## KLi7Cr8Hf8S32 (space group Fmm2), (110) surface
ML-DFT (r2SCAN) results
ionization potential: 5.25 eV

## NdCuTe₂ (011) (space group P2₁/c)
ML-DFT (r2SCAN) results
remark: 4f levels left out
ionization potential: 4.90 eV

## Rb₂Zn₃Se₄ (201) (space group Pmmn)
ML-r²SCAN+rVV10 results
ionization potential: 4.73 eV

## Rb₂BaThO₄ (111) (space group P2/m)
ML-DFT (r2SCAN) results
ionization potential: 3.15 eV

## CaNb2O6 (space group P42/mnm), (100) surface
ML-r²SCAN+rVV10 results
ionization potential: 7.63 eV

## BaBrCl (111) (space group Fm3̄m)
ML-DFT (r2SCAN) results
ionization potential: 7.16 eV

## ZnHfN2 (space group Pm), (010) surface
ML-r²SCAN+rVV10 results
ionization potential: 4.57 eV

## Fe₂SeO₆ (110) (space group P4₂/mnm)
ML-r²SCAN+U results
ionization potential: 7.56 eV